Estimates for ideal, clean interfaces

Task: estimate the ML-estimated r²SCAN+rVV10 result for the aluminum(111)–scandium phosphate (100) (zircon type) interface (remark: this method failed a lab check: a work of adhesion's change between two substrates).
Answer: work of separation 0.49 J/m²

Task: estimate the ML-estimated r²SCAN+rVV10 result for niobium(100) on top of LiRhO2(10-14) (remark: this method failed a lab check: work of separation).
Answer: work of separation 3.8 J/m²

Task: estimate the ML-estimated r²SCAN+rVV10 result for lead telluride (100) on top of germanium monosulfide (100).
Answer: work of separation 0.41 J/m²

Task: estimate the ML-estimated r²SCAN+rVV10 result for P63/mmc Ti2GaC(0001) on F-43m CuI(100) (remark: this method failed a lab check: work of separation).
Answer: work of separation 2.22 J/m²

Q: What does ML-estimated r²SCAN+rVV10 give for nickel carbide (10-14) on top of hafnium carbide (100)?
A: The work of separation is 3.45 J/m².

Task: estimate the ML-estimated r²SCAN+rVV10 result for P-3m1 ZrTe2(0001) on R-3c LaAlO3(0001) (remark: this method failed a lab check: work of separation).
Answer: work of separation 0.3 J/m²

Task: estimate the ML-estimated r²SCAN+rVV10 result for gadolinium orthogallate (001) on top of strontium pyroniobate (010).
Answer: work of separation 1.6 J/m²

Task: estimate the ML-estimated r²SCAN+rVV10 result for zinc tin arsenide (110) on top of cubic carbon(110).
Answer: work of separation 2.14 J/m²

Task: estimate the ML-estimated r²SCAN+rVV10 result for La2BiO2(103) on top of NbRu(111).
Answer: work of separation 2.38 J/m²

Q: What does ML-estimated r²SCAN+rVV10 give for neodymium oxytelluride (103) on top of lithium orthotantalate (001)?
A: The work of separation is 1.07 J/m².

Task: estimate the ML-estimated r²SCAN+rVV10 result for niobium(110) on top of magnesium selenide (100) (remark: this method failed a lab check: work of separation).
Answer: work of separation 1.7 J/m²

Task: estimate the ML-estimated r²SCAN+rVV10 result for indium monosulfide (100) on top of CaGeN2(001).
Answer: work of separation 1.04 J/m²

Task: estimate the ML-estimated r²SCAN+rVV10 result for niobium(110) on top of Zr3O(0001).
Answer: work of separation 4.34 J/m²

Task: estimate the ML-estimated r²SCAN+rVV10 result for Ti5Al2C3(0001) on top of ZrGeTe4(010) (remark: this method failed a lab check: work of separation).
Answer: work of separation 2.6 J/m²

Task: estimate the ML-estimated r²SCAN+rVV10 result for cobalt monosilicide (100) on top of lithium peroxide (10-12) (remark: this method failed a lab check: work of separation).
Answer: work of separation 3.19 J/m²

Q: What does ML-estimated r²SCAN+rVV10 give for LiC(011) on top of DyNiSb(100)?
A: The work of separation is 1.09 J/m².